Machine-learning estimates, not calculations

We ran ML-r2SCAN+rVV10 on R-3m KTbS₂(0001) deposited on P-3m1 ThCu₂P₂(10-11) and found that its interfacial work of separation is 0.53 J/m².